crystal, space group, theory, result
ScCo3B4, #176, ML-r2SCAN meta-GGA, plasma frequency 1.48 eV
ScZn2Al, #123, ML-r2SCAN meta-GGA, plasma frequency 5.91 eV
SrAlZn3Pd2Au5, #2, ML-r2SCAN meta-GGA, plasma frequency 4.87 eV
Sr3Ag3Sn, #12, ML-r2SCAN meta-GGA, plasma frequency 2.54 eV
BaPt3Ga2, #191, ML-r2SCAN meta-GGA, plasma frequency 5.40 eV
SrGa4, I4/mmm, ML-r2SCAN meta-GGA, plasma frequency 4.92 eV
Ca2Rh3IrGa4, #115, ML-r2SCAN meta-GGA, plasma frequency 3.75 eV
Ti5Mo3Fe11, #187, ML-r2SCAN meta-GGA, plasma frequency 2.05 eV
Hf2NbTe2, Fmmm, ML-r2SCAN meta-GGA, plasma frequency 3.05 eV
LaPd2Sn2, #129, ML-r2SCAN meta-GGA, plasma frequency 4.61 eV
HfNbNi2, #160, ML-r2SCAN meta-GGA, plasma frequency 3.14 eV
Y2TiMn2ZnCrN4, P4/mmm, ML-r2SCAN meta-GGA, plasma frequency 2.62 eV
Cu3Co4ZrO12, Im-3, ML-r2SCAN+U, plasma frequency 1.34 eV
Ho3Re8P3Ir3O5, #129, ML-r2SCAN meta-GGA, plasma frequency 2.82 eV
NbRhPdAu, #119, ML-r2SCAN meta-GGA, plasma frequency 4.68 eV
Zr10MnSb5, #97, ML-r2SCAN meta-GGA, plasma frequency 2.10 eV
Sr6GaTa2O12, C2/m, ML-r2SCAN meta-GGA, plasma frequency 1.58 eV
Hf4TeSnB2, #8, ML-r2SCAN meta-GGA, plasma frequency 3.42 eV
LiMg2ZrGa4Ni4, #1, ML-r2SCAN meta-GGA, plasma frequency 3.23 eV
Ca8Hf9Al21Ir6Pd6, #115, ML-r2SCAN meta-GGA, plasma frequency 2.27 eV
Sr2Ag8Bi6Au7, #12, ML-r2SCAN meta-GGA, plasma energy in r2SCAN 3.55 eV
Ni2IrAuSi4, #166, ML-r2SCAN meta-GGA, plasma frequency 5.31 eV
Hf10Be2V6BC15, P-3m1, ML-r2SCAN meta-GGA, plasma energy in r2SCAN 2.50 eV
Sr2LaSb2, #9, ML-r2SCAN+rVV10, plasma frequency 1.12 eV
Zr4PbC3, #194, ML-r2SCAN meta-GGA, plasma frequency 4.06 eV
Ba2Pd6GePt, #166, ML-r2SCAN meta-GGA, plasma frequency 1.86 eV
AlZr2Te2, #139, ML-r2SCAN meta-GGA, plasma frequency 3.37 eV
Sr3Au2In4, #12, ML-r2SCAN meta-GGA, plasma frequency 3.39 eV
Sr2NiRuIn4, #38, ML-r2SCAN meta-GGA, plasma frequency 3.53 eV
Mg3PtGa2, #71, ML-r2SCAN meta-GGA, plasma frequency 5.75 eV
La3NbP4, #65, ML-r2SCAN meta-GGA, plasma frequency 3.13 eV
AlIn2Ga2SiB3, C2/m, ML-r2SCAN meta-GGA, plasma frequency 5.55 eV